Surrogate-model predictions

{"compound": "SnS2(0001) deposited on ZnO2H2(010)", "method": "ML-estimated r²SCAN+rVV10", "work of separation [J/m2]": 0.33}
{"compound": "Ca(001)/LaAlO3(11−20) (rhombohedral perovskite type) interface", "method": "ML-estimated r²SCAN+rVV10", "remark": "this method failed a lab check: a work of adhesion's change between two substrates", "work of separation [J/m2]": 1.11}
{"compound": "LaMg2(100) deposited on hexagonal YSi2(10-10)", "method": "ML-estimated r²SCAN+rVV10", "work of separation [J/m2]": 2.07}
{"compound": "NbPd3(001) deposited on HfSi(110)", "method": "ML-estimated r²SCAN+rVV10", "work of separation [J/m2]": 3.68}
{"compound": "Co2MnGa(100) deposited on HfTe3(001)", "method": "ML-estimated r²SCAN+rVV10", "work of separation [J/m2]": 1.8}
{"compound": "NbGa3(101) deposited on Ir4Si5(100)", "method": "ML-estimated r²SCAN+rVV10", "work of separation [J/m2]": 3.02}
{"compound": "Ga(010)/Li2O(111) (antifluorite type) interface", "method": "ML-estimated r²SCAN+rVV10", "remark": "this method failed a lab check: a work of adhesion's change between two substrates", "work of separation [J/m2]": 0.52}
{"compound": "I4/mmm In(001) on P63/mcm Nb5N6(10-10)", "method": "ML-estimated r²SCAN+rVV10", "work of separation [J/m2]": 2.12}
{"compound": "Pnma CuSbS2(001) on P-3m1 BaMg2Bi2(10-11)", "method": "ML-estimated r²SCAN+rVV10", "work of separation [J/m2]": 0.55}
{"compound": "R-3c LaAlO3(01-12) on Fm-3m Mg2Ge(111)", "method": "ML-estimated r²SCAN+rVV10", "work of separation [J/m2]": 1.18}
{"compound": "HfGe2(021) deposited on Ca3WO6(010)", "method": "ML-estimated r²SCAN+rVV10", "remark": "this method failed a lab check: work of separation", "work of separation [J/m2]": 1.03}
{"compound": "PrB6(111) deposited on RuAl(100)", "method": "ML-estimated r²SCAN+rVV10", "work of separation [J/m2]": 4.25}